At the ML-r²SCAN level, the (11̄1) face of Na₂Ba₄O₁₀ [P1̄] shows a surface energy σ of 0.40 J m⁻².
At the ML-r²SCAN level, the Bi–Zr exchange defect in Bi₂VZr₄ [I4/mcm] (charge: 0) shows a site-exchange energy for two neighboring atoms of 2.85 eV.
According to ML-r²SCAN, the (112̄1) face of LiInS₂ (lithium indium sulfide) [P6₃mc] has a surface energy σ of 0.50 J m⁻².
According to ML-r²SCAN, neutral V_Mo in CuMoO₄ (copper(II) molybdate) [P2/c] (Mo-rich) has a formation energy of 11.82 eV.
According to ML-r²SCAN, TiSrSi₂O₇ [P1] has an electronic contribution to the dielectric constant from r2SCAN of 3.42.
According to ML-r²SCAN+rVV10, the sodium(110)/WSi-terminated W5Si3-structured pentatungsten trisilicide (110) interface (remark: this method failed a lab check) has an ideal work of separation of 1.52 J m⁻².
According to ML-r²SCAN+rVV10, neutral V_Sb in Cu₂Zr₂Mg₁₁Ca₁₁Sb₁₆ [Pm] (Sb-rich) has a formation energy of 3.21 eV.
At the ML-r²SCAN+rVV10 level, monolayer α-In₂Se₃ (octahedral indium down) on a rhenium(0001) electrode shows a work of adhesion W_adh for rigid separation of 2.92 J m⁻².
At the ML-r²SCAN level, Pb solute in Ru at 600 K shows a GB segregation free energy of -1.01 eV.
According to ML-r²SCAN+rVV10, GeBi₂S₄ [R3m] has a bulk modulus K of 36.7 GPa.
According to ML-r²SCAN+rVV10, the (001) surface of Pd2AuGa [P4/mmm] has a work function of 4.94 eV.
According to ML-r²SCAN+rVV10, Ag₂Yb [Imma] has a modulus of rigidity of 22.0 GPa.
According to ML-r²SCAN, InAgMnF₆ [P2₁/c] has a static dielectric constant of 7.7.
At the ML-r²SCAN level, Cu-Zr-La metallic glass (34 at.% Zr and 22 at.% La, balance Cu) (remark: a learned potential made the glass) shows a per-atom formation energy of -0.03 eV atom⁻¹.
According to ML-RPBE, the (010) surface of ZrVSi2C2 [Cmmm] has a ΔE_ads(CO) at the RPBE level of -0.80 eV.
At the ML-r²SCAN level, neutral V_Pt in Pt₃PdRh₂ [P4/mmm] (Pt-rich) shows a formation energy of 1.36 eV.